Estimates, from a fitted model

For each compound: ML-estimated energy of formation [eV per atom]; ML-estimated maximum zone-centre phonon frequency [cm⁻¹]
CrAu₀.₀₈Te₁.₅₂ | -0.37 246
Er₂La₂Sb₂O₁₁ | -3.10 738
Yb₀.₉₆Y₀.₀₄F₃ | -4.21 547
Ag₀.₁Cu₀.₉Au | -0.06 201
RuNd₃O₆ | -3.05 641
Sn₄Ba₁₇ [F4̄3m] | -0.36 97.4
N₇Sn₂Sr₂ | -0.23 1161
CdTiAs₂O₈ | -1.89 962
BBrO2 | -1.49 1367
Li₂CaS₂ | -1.89 370
NbC₀.₈₇₄₂O₀.₀₅₅₈ | -0.75 686
ScNa₃Cl₆ [P3̄1c] | -2.24 324
As₂Se₅ | -0.08 300
Cr2Se4O11 [P21/c] | -1.32 919
Sc₃Rb | 0.01 227
W₂Li₃ | 0.18 421